Surrogate-model predictions for real and hypothetical materials:

We ran ML-DD-RSH-CAM on N vacancy in ScAlN2 in Pna21 (remark: further charges may be stable) and found that its (+/0) level relative to the valence band maximum is 3.5 eV.

We ran ML-r2SCAN+rVV10 with HSE06 band edges on the Sn_Sb defect in YSbSe3 in No. 11 (remark: further charges may be stable) and found that its (+/0) level relative to the valence band maximum is 0.2 eV.

When Rb on Ge's site in Rb2Ge2S5 in C2/c is calculated with ML-DD-RSH-CAM (remark: further charges may be stable), the (+/0) level relative to the valence band maximum is 1.8 eV.

We ran ML-HSE06 hybrid DFT on Zn on Sc's site in ScWO3(OH)3 in P63 (remark: further charges may be stable) and found that its (+/0) level relative to the valence band maximum is 0.9 eV.